Q: What does ML-r2SCAN+U+rVV10 give for Mg$_{3}$SeTe$_{7}$ (Cm, no. 8)?
A: The m$_{h}$* is 0.67 m₀.

Q: What does ML-r2SCAN+rVV10 with HSE06 band edges give for Te on the Br site (Te$_{\mathrm{Br}}$) in AcBr$_{3}$ (actinium bromide) (P6$_{3}$/m, no. 176) (in the growth that favours it most) (remark: further charges may be stable)?
A: The defect formation energy E^f for a mid-gap Fermi level is 0.92 eV.

Q: What does ML-r2SCAN+rVV10 give for amorphous La45Hf34Al21 oxynitride with 20% N (remark: a learned potential made the glass)?
A: The Young's modulus is 103 GPa.

Task: estimate the ML-r2SCAN+rVV10 with HSE06 band edges result for 1L-BiOCl contacted by Bi(0001) (remark: this method failed a lab check).
Answer: Φ$_{Bn}$ -0.16 eV

Q: What does ML-r2SCAN+rVV10 give for 1L-HfS$_{2}$ contacted by HfTe$_{2}$?
A: The rigid work of separation is 0.22 J/m2.

Task: estimate the ML-r2SCAN result for Ba$_{3}$CdNb$_{2}$O$_{9}$ (barium cadmium niobate) (P$\bar{3}$m1, no. 164).
Answer: static dielectric constant ε$_{0}$ 67

Q: What does ML-r2SCAN+rVV10 give for 2L-GeCl$_{2}$ (remark: this method failed a lab check)?
A: The separation work is 0.208 J/m2.

Task: estimate the ML-r2SCAN result for the (001) surface of In$_{2}$MgSiN$_{4}$ (I$\bar{4}$2m, no. 121).
Answer: IP 4.23 eV

Q: What does ML-r2SCAN give for the (11$\bar{2}$0) surface of Hf$_{3}$ScKN$_{5}$ (R3m, no. 160)?
A: The surface energy γ is 1.64 J/m2.

Task: estimate the ML-r2SCAN+rVV10 with HSE06 band edges result for the Rh(111)/La-ended X1 oxyorthosilicate-type La$_{2}$SiO$_{5}$(010) interface.
Answer: Φ$_{Bn}$ 2.87 eV

Q: What does ML-HSE06 give for Bi$_{2}$BaF$_{12}$ (P1, no. 1)?
A: The estimated energy gap is 4.64 eV.

Q: What does ML-HSE06 give for YPrO$_{3}$ (Cm, no. 8) (remark: 4f levels left out)?
A: The estimated energy gap is 5.23 eV.

Q: What does ML-HSE06 give for MgCdTe2 (P-4m2)?
A: The clamped-ion dielectric permittivity ε(∞) is 5.95.

Q: What does ML-PBEsol give for CuGe$_{2}$P$_{3}$ (Cc, no. 9)?
A: The B$_{0}$ is 89 GPa.

Task: estimate the ML-r2SCAN result for Ni$_{6}$SiAs (P4/mmm, no. 123).
Answer: ΔH$_{f}$ -0.28 eV atom⁻¹

Q: What does ML-r2SCAN+rVV10 give for Sc$_{5}$Si$_{3}$(0001) covered by Al(111) (remark: this method failed a lab check)?
A: The interface separation energy is 2.15 J/m2.

Task: estimate the ML-r2SCAN result for amorphous Sc64Si30Ta6 oxynitride with 40% N (remark: a learned potential made the glass).
Answer: formation energy per atom (ΔE$_{f}$) -2.55 eV atom⁻¹

Task: estimate the ML-r2SCAN+rVV10 result for amorphous Sb33Ti6S26Se35 (remark: a learned potential made the glass).
Answer: mass density 4.60 g/cc

Q: What does ML-r2SCAN+rVV10 give for Cs3ScBr6 (R-3c)?
A: The electron effective mass m* is 12.8 m₀.

Q: What does ML-r2SCAN give for AgPd$_{5}$Fe$_{4}$ (P4/mmm, no. 123)?
A: The room-temperature resistivity is 4.8 μΩ cm.

Q: What does an ML model of a dielectric-dependent hybrid + spin-orbit coupling give for KTa0.5Nb0.5O3/CaHfO3 on AgNbO3(001) (remark: this method failed a lab check)?
A: The conduction band step from the first layer to the second layer is 3.21 eV.

Task: estimate the ML-r2SCAN+rVV10 with HSE06 band edges result for Fm-3m Pd(110) on P42/mnm SnO2(100) (remark: this method failed a lab check).
Answer: Φ$_{Bn}$ 0.11 eV

Q: What does ML-r2SCAN give for the CoIn$_{2}$–O-terminated diamond(100) interface?
A: The γ$_{int}$ is -2.09 J/m2.

Task: estimate the ML-r2SCAN result for Co$_{79}$B$_{9}$Fe$_{12}$ amorphous alloy (remark: a learned potential made the glass).
Answer: mass density 8.51 g/cc